Source of all values: a machine-learned model estimating the named method's output, not calculations or measurements. Some random noise has been added.

Estimated HSE binding energy (positive if they attract) (between neutral defects) for the sulfur–carbon complex (S_i–C_Ti) in rutile titanium dioxide (P4_2/mnm, No. 136): 1.50 eV.
In estimated HSE, the pair binding energy for neutral defects (positive means attraction) associated with the In-Zr pair (In_W–Zrᵢ) in 2H-WSe₂ is about 1.7 eV.
For a B atom occupying an Al lattice site paired with Ru at an interstitial site in AlN, we find the estimated HSE complex binding energy (neutral defects, energy cost of separating the pair) to be about 2.6 eV.
The predicted binding energy (positive if they attract) (between neutral defects) for Cr at an interstitial site adjacent to Na at an interstitial site in anatase TiO2 (I4_1/amd), using estimated HSE, is 0.2 eV.
The estimated HSE number for the E_bind (energy released on pairing) for neutral pair from neutral constituents of a vacancy–Zn defect pair (V(F)–Zn(Ca)) in fluorite CaF₂ is about 0.35 eV.
As for Na on In's site next to Si on In's site in zinc-blende InP (F-43m), the complex binding energy (> 0 is attractive) for neutral defects with estimated HSE comes out at 1.61 eV.
Density functional theory with estimated HSE puts the binding energy (positive if they attract) (between neutral defects) for the In_{Mg}-Mn_{Mg} associate in MgO (Fm-3m, cubic) at 1.0 eV.
The Eb (positive = bound) for neutral pair from neutral constituents obtained with estimated HSE for the As_Sn-As_O associate in rutile SnO2 (P42/mnm) is 2.2 eV.
If you need the binding energy (positive if they attract) (between neutral defects) for Al on Sr's site next to Cu on Sr's site in tetragonal SrTiO3 (I4/mcm), estimated HSE gives 3.0 eV.
[estimated HSE] The binding energy Eb for neutral defects (positive = bound) for the Pd(i)–Ru(i) pair in cubic BAs (F-43m) is 1.70 eV.
For the E_bind (neutral pair from neutral constituents, positive means attraction) of the Bi–Na complex (BiAs–NaGa) in gallium(III) arsenide, estimated HSE yields about 0.7 eV.
For the complex formed by Sb on the As site and a vanadium interstitial defect in zinc-blende aluminum arsenide (F-43m), the estimated HSE binding energy (positive if they attract) (between neutral defects) is 0.57 eV.
The estimated HSE result for the binding energy (positive if they attract) (between neutral defects) of interstitial Mn complexed with a H atom occupying an O lattice site in rutile (TiO2) is about 1.98 eV.
For the C-In pair (CO–InSi) in sinoite (disilicon dinitride oxide), the estimated HSE binding energy (positive if they attract) (between neutral defects) is 1.4 eV.
The estimated HSE data give the pairwise binding energy for a complex of a single vanadium atom replacing W and Be at a site normally held by W at nearest-neighbour separation in ML WSe2 (remark: all defects neutral) as about 0.8 eV.
System: an interstitial hafnium atom adjacent to an interstitial chlorine atom in corundum (aluminum(III) oxide); functional: estimated HSE; E_bind (neutral defects, positive means attraction): about 7.3 eV.
Estimated HSE predicts the binding energy (energy released on pairing) for neutral defects for v_Si–Nᵢ in beta-N₄Si₃ to be 5.9 eV.
